Output of a DFT surrogate for materials that may not exist (not first-principles results):

YB3O6 (yttrium metaborate) (R3, #146), (2-1-13) surface
functional: ML-r2SCAN
surface energy: 0.92 J m-2